Estimated by a model fitted to DFT

[estimated r2SCAN+rVV10] tetragonal Na2HgO2(110) with a cubic TbMg(110) overlayer (remark: this method failed a lab check: work of separation): work of separation (WoS) = 2.28 J/m²
[estimated r2SCAN+rVV10] Nb(110) on Mo-ended Mo2B(001) (CuAl2 structure) (remark: this method has passed no lab check, and failed one on pairs that react): interfacial cleavage energy = 5.17 J/m²
[estimated r2SCAN+rVV10] hexagonal lithium peroxide (10-10) with a tetragonal titanium trialuminide (101) overlayer (remark: this method failed a lab check: work of separation): work of separation (WoS) = 2.86 J/m²
[estimated r2SCAN+rVV10] cubic sodium bromide (100) with a cubic scandium trialuminide (100) overlayer (remark: this method failed a lab check: work of separation): work of separation (WoS) = 0.72 J/m²
[estimated r2SCAN+rVV10] trigonal CaMg2As2(0001) with a cubic gallium phosphide (111)B overlayer: work of separation (WoS) = 1.39 J/m²
[estimated r2SCAN+rVV10] CuZn(110) on a tetragonal zirconia-type zirconia(001) substrate (remark: this method failed a lab check: a work of adhesion's change between two substrates): interfacial cleavage energy = 0.67 J/m²
[estimated r2SCAN+rVV10] Pm-3m BaMoO3(100) on Cmcm TiSi2(010): work of separation (WoS) = 2.9 J/m²
[estimated r2SCAN+rVV10] tetragonal CuBS2(101) with a trigonal Rb2PtC2(10-10) overlayer: work of separation (WoS) = 0.61 J/m²
[estimated r2SCAN+rVV10] Zn(0001) on LaB6(111) (calcium hexaboride structure) (remark: this method has passed no lab check, and failed one on pairs that react): interfacial cleavage energy = 1.14 J/m²
[estimated r2SCAN+rVV10] monoclinic tantalum triselenide (10-2) with a cubic YbHg(110) overlayer: work of separation (WoS) = 1.89 J/m²
[estimated r2SCAN+rVV10] hexagonal tantalum diboride (10-11) with an orthorhombic V3B4(001) overlayer: work of separation (WoS) = 4.36 J/m²
[estimated r2SCAN+rVV10] rhombohedral RbTbSe2(10-14) with a hexagonal magnesium(0001) overlayer (remark: this method failed a lab check: work of separation): work of separation (WoS) = 0.44 J/m²